These calculated values have been blurred a little, so none is exact

rutile TiO2 (P42/mnm), Al on Ti's site next to F on O's site; approximate HSE06 (remark: sensitive to the host's soft mode); binding energy of the complex formed via Al_Ti(-1) + F_O(+1) → Al_Ti–F_O(0): 0.44 eV
sphalerite-type CdTe, one H atom in an interstitial position immediately neighbouring the As-on-Te substitution; approximate HSE06; binding energy for all-neutral constituents: 2.25 eV